Machine-learning estimates, not calculations

* tetragonal Zr5Te4(110) deposited on monoclinic ZrO2(110): surrogate r2SCAN+rVV10 (remark: this method failed a lab check: work of separation) ideal work of separation (W_sep) 1.18 J m⁻²
* Pm-3m ScPt(111) on Pm-3m AuZn(111): surrogate r2SCAN+rVV10 ideal work of separation (W_sep) 3.11 J m⁻²